Approximate values from a learned model for possibly hypothetical materials.

Calculations on Na(110) on Y2O3(110) with ML-r²SCAN+rVV10 (remark: this method failed a lab check) yield a W_sep of 0.64 J/m².

With ML-r²SCAN+U, we obtain for O4Sc3 in P321 a bulk modulus B0 of 168 GPa.

With ML-r2SCAN, we obtain for the (10-11) surface plane of AgAl2Sc in R3m a surface energy per unit area of 1.29 J/m².

With ML-r2SCAN, we obtain for Ca4Fe9PtTh6 in Cmcm a plasma frequency of 1.66 eV.

Calculations on the MgSe0.9375S0.0625–InAs heterointerface on GaSb(001) with ML-HSE06 with spin–orbit coupling (remark: this method failed a lab check) yield a ΔEv (MgS0.0625Se0.9375 relative to InAs) of -1.65 eV.

With ML-HSE06, we obtain for HgO8TeV2 in P21/c a predicted bandgap energy of 3.39 eV.

Calculations on the (001) surface plane of Cu5Sn4 in Pmm2 with ML-r2SCAN yield an E_ads(O) from r2SCAN of 0.90 eV.

With ML-PBEsol, we obtain for Hf3N4Ta in P-6m2 an intrinsic resistivity at 300 K of 31.4 μΩ-cm.

Calculations on LaRh2Zr4 in P42/mnm with ML-r2SCAN yield a shear elastic modulus of 27.2 GPa.

With ML-r2SCAN, we obtain for the (100) surface of KTlSc3Te6 in C2 a surface energy per unit area of 0.19 J/m².

Calculations on the (20-1) surface plane of Mn2O6PdZn in P21 (from the bulk band edges) with ML-r2SCAN yield an E_vac − E_VBM of 5.92 eV.

With ML-r2SCAN, we obtain for InMg4Ni in C2/c a bulk modulus B0 of 47.6 GPa.

Calculations on Al7Sr2Zn in R-3m with ML-r2SCAN yield a shear elastic modulus of 36.0 GPa.

Calculations on monoclinic Zn2V2O7(110) covered by hexagonal Re(10-10) with ML-r²SCAN+rVV10 with HSE06 band edges (remark: this method failed a lab check) yield an electron injection barrier of 0.33 eV.

Calculations on GeLi2Se4Sr in I-42m with ML-HSE06 yield a predicted bandgap energy of 2.22 eV.

With ML-r2SCAN, we obtain for GaLaSn in Cc a bulk modulus B0 of 62 GPa.

With ML-r²SCAN+rVV10 with HSE06 band edges, we obtain for SrMnS3(110) [Pm-3m] covered by β′-TaRu(101) (remark: this method failed a lab check) an electron injection barrier of -0.08 eV.

Calculations on NaMg3SbO6 in C2 with ML-r2SCAN yield a hole effective mass mh* of 5.2 mₑ.

With ML-r2SCAN, we obtain for ErFe2B2C in I4/mmm a shear elastic modulus of 85 GPa.

With ML-r2SCAN, we obtain for a neutral zinc vacancy (V_Zn) in Pd9YZn2 in P4/mmm (Zn-rich limit) a formation energy E_f of 2.49 eV.

With ML-r2SCAN, we obtain for CuAl2Si2O7F2 in Pnma (remark: without LO-TO splitting) a maximum zone-center phonon frequency (no LO-TO splitting) of 1072 cm⁻¹.

With ML-r²SCAN+D3, we obtain for amorphous As22Ge7Se61S10 (remark: a learned potential made the glass) a formation energy per atom of -0.04 eV per atom.

With ML-r²SCAN+rVV10 with HSE06 band edges, we obtain for cubic Rb2O(111) on top of trigonal CaO2H2(0001) a ΔEv (Rb2O relative to CaO2H2) of 3.22 eV.

With ML-r2SCAN, we obtain for Ge6O24Po2TiZr3 in P-1 a bulk modulus B0 of 163 GPa.